Surrogate-model predictions (not calculations)

[ML-r²SCAN] Ta2BiC (0001) (space group P63/mmc): vacuum work function = 4.54 eV
[ML-r²SCAN] Sc3Co2Ge3 (1 0 0) (space group Cmcm): vacuum work function = 4.21 eV
[ML-LDA] Cu2GaGe (space group P21/m), (10-1) surface: vacuum work function = 4.66 eV
[ML-r²SCAN] Ti5TcC6 (1 0 -1) (space group C2/m): vacuum work function = 4.09 eV
[ML-r²SCAN] Mo3Ni (2 1 0) (space group Pm-3n): vacuum work function = 4.42 eV
[ML-r²SCAN] CaNbFe4C9 (1 0 0) (space group P4/mmm): vacuum work function = 3.47 eV
[ML-r²SCAN] Li2Pd13 (1 1 0) (space group P-1): vacuum work function = 4.61 eV
[ML-r2SCAN+rVV10] Mn2Sb2Te3 (01-18) (space group R-3m): vacuum work function = 4.75 eV
[ML-r²SCAN] Ba3MnNbIn4Ge3 (11-20) (space group R3m): vacuum work function = 3.29 eV
[ML-r2SCAN+rVV10] CoC4 (space group C2/m), (11-2) surface: vacuum work function = 4.58 eV
[ML-r2SCAN+rVV10] Y3Au2Bi2 (0 6 1) (space group Cmmm): vacuum work function = 3.81 eV
[ML-r²SCAN] RhVOs2 (3 1 1) (space group Fm-3m): vacuum work function = 4.53 eV
[ML-r2SCAN+rVV10] ZrNbGa (0 0 1) (space group I4/mmm): vacuum work function = 3.35 eV
[ML-r²SCAN] DyPtPd (2 1 0) (space group Pnma): vacuum work function = 3.81 eV
[ML-r²SCAN] Zr2Al (1 0 0) (space group I4/mcm): vacuum work function = 3.69 eV
[ML-r²SCAN] Ca2MgSc6Zn3Ni8Pt4 (1 2 1) (space group P-1): vacuum work function = 3.67 eV